Surrogate-model predictions

## Ni3Sn4(20-1) (C2/m)/GeSe(100) (Pnma) junction
ML-estimated r²SCAN+rVV10 results
remark: this method failed a lab check: work of separation
ideal work of separation (W_sep): 0.93 J m-2

## Ni3C(01-12) (R-3c)/TlBiTe2(0001) (R-3m) junction
ML-estimated r²SCAN+rVV10 results
remark: this method failed a lab check: work of separation
ideal work of separation (W_sep): 1.63 J m-2

## ZrO2(101) (P42/nmc)/ZnSe2(110) (Pa-3) junction
ML-estimated r²SCAN+rVV10 results
ideal work of separation (W_sep): 0.67 J m-2

## YCo5(11-21) (P6/mmm)/Ni3P(100) (I-4) junction
ML-estimated r²SCAN+rVV10 results
ideal work of separation (W_sep): 4.1 J m-2